Calculated results with some random noise added

## diamond-cubic Ge in Fd3̄m, substitutional B paired with substitutional In
approximate DFT-HSE06 results
binding energy of the complex for neutral defects (> 0 is attractive): -0.69 eV

## bixbyite In2O3 in Ia-3, Hf on In's site next to interstitial H
approximate DFT-HSE06 results
binding energy of the complex for neutral defects (> 0 is attractive): -0.54 eV

## sapphire (Al₂O₃), C replacing O paired with Ti replacing Al
approximate DFT-HSE06 results
remark: C_O–Ti_Al(+5) may not be converged; C_O(+4) may not be converged
binding energy of the complex for C_{O}•••• + Ti_{Al}• → (C_{O}–Ti_{Al})••••• (> 0 is attractive): -1.48 eV

## monoclinic HfZrO₄ in Pc, Sr replacing Hf paired with an O-site vacancy, ordered alloy
approximate DFT-HSE06 results
binding energy of the complex for Sr_{Hf}′′ + V_{O}• → (Sr_{Hf}–V_{O})′ (> 0 is attractive): 1.31 eV

## alpha-quartz SiO2 in P3221, C on Si's site next to a vacancy of Si
approximate DFT-HSE06 results
remark: C_Si–v_Si(0) may not be converged; C_Si–v_Si can rearrange into a lower defect
binding energy of the complex for neutral defects (> 0 is attractive): 0.5 eV

## wurtzite AlN in P6₃mc, O replacing N paired with a N self-interstitial
approximate DFT-HSE06 results
binding energy of the complex for EF at midgap (> 0 is attractive): 0.96 eV

## rhombohedral LaAlO3 in R-3c, N on O's site next to Si on Al's site
approximate DFT-HSE06 results
remark: N_O–Si_Al(+5) may not be converged
binding energy of the complex for EF at the VBM (> 0 is attractive): -0.06 eV

## monoclinic ZrO₂, Y replacing Zr paired with a H interstitial
approximate DFT-HSE06 results
binding energy of the complex for EF at midgap (> 0 is attractive): 0.56 eV

## wurtzite GaN, F interstitial paired with a F interstitial
approximate DFT-HSE06 results
remark: F_i can rearrange into a lower defect
binding energy of the complex for Fᵢ′ + Fᵢ′ → (Fᵢ–Fᵢ)′′ (> 0 is attractive): 0.09 eV

## 2H-MoS₂, F replacing S paired with Re replacing Mo
approximate DFT-HSE06 results
remark: the donor level of Re_Mo is probably too deep
binding energy of the complex for EF at the VBM (> 0 is attractive): -0.7 eV

## β-Ga₂O₃, Be replacing Ga paired with Mg replacing Ga
approximate DFT-HSE06 results
binding energy of the complex for Be_{Ga}× + Mg_{Ga}′ → (Be_{Ga}–Mg_{Ga})′ (> 0 is attractive): -0.06 eV

## cubic CaF₂ in Fm3̄m, Y replacing Ca paired with Y replacing Ca
approximate DFT-HSE06 results
remark: the host may rearrange around Y_Ca–Y_Ca(-2); the host may rearrange around Y_Ca(-1)
binding energy of the complex for Y_{Ca}′ + Y_{Ca}′ → (Y_{Ca}–Y_{Ca})′′ (> 0 is attractive): 0.59 eV

## tetragonal HfSiO₄ in I4₁/amd, Si-on-Hf antisite defect paired with Ti replacing Hf
approximate DFT-HSE06 results
remark: the host may rearrange around Si_Hf–Ti_Hf(+2); the host may rearrange around Si_Hf(+2)
binding energy of the complex for EF at the VBM (> 0 is attractive): 0.7 eV

## zinc-blende ZnS, sulfur divacancy
approximate DFT-HSE06 results
binding energy of the complex for V_{S}× + V_{S}× → (V_{S}–V_{S})× (> 0 is attractive): 0.35 eV

## α-SnO in P4/nmm, N replacing O paired with Na replacing Sn
approximate DFT-HSE06 results
binding energy of the complex for N_{O}′ + Na_{Sn}′ → (N_{O}–Na_{Sn})′′ (> 0 is attractive): -0.74 eV

## 4H-SiC, O replacing C paired with P replacing Si
approximate DFT-HSE06 results
binding energy of the complex for neutral defects (> 0 is attractive): 1.37 eV

## Si-I, substitutional Pt paired with a H interstitial
approximate DFT-HSE06 results
binding energy of the complex for EF at the CBM (> 0 is attractive): 1.92 eV

## monoclinic HfO₂, Mg replacing Hf paired with Zr replacing Hf
approximate DFT-HSE06 results
remark: the host may rearrange around Mg_Hf–Zr_Hf(+1); a lower state of Mg_Hf–Zr_Hf(+1) may be missing; the host may rearrange around Mg_Hf(+2)
binding energy of the complex for Fermi level at the host's own trapped hole's level (> 0 is attractive): 0.19 eV

## orthorhombic Si₂N₂O in Cmc2₁, Al replacing Si paired with Al replacing Si
approximate DFT-HSE06 results
binding energy of the complex for EF at the VBM (> 0 is attractive): 0.22 eV

## 2H-WS2 in P63/mmc, N on S's site next to interstitial H
approximate DFT-HSE06 results
binding energy of the complex for EF at midgap (> 0 is attractive): 3.32 eV

## hexagonal BN, O replacing N paired with a B-site vacancy
approximate DFT-HSE06 results
remark: v_B can rearrange into a lower defect
binding energy of the complex for O_{N}• + V_{B}′ → (O_{N}–V_{B})× (> 0 is attractive): 3.17 eV

## C in Fd-3m, B on C's site next to O on C's site
approximate DFT-HSE06 results
binding energy of the complex for B_{C}′ + O_{C}•• → (B_{C}–O_{C})• (> 0 is attractive): 3.79 eV

## cubic Sc₂O₃, Mg replacing Sc paired with a H interstitial
approximate DFT-HSE06 results
binding energy of the complex for neutral defects (> 0 is attractive): 5.7 eV

## beta-Si₃N₄, C replacing N paired with Mg replacing Si
approximate DFT-HSE06 results
remark: C_N–Mg_Si can rearrange into a lower defect
binding energy of the complex for C_{N}× + Mg_{Si}′′ → (C_{N}–Mg_{Si})′′ (> 0 is attractive): -1.11 eV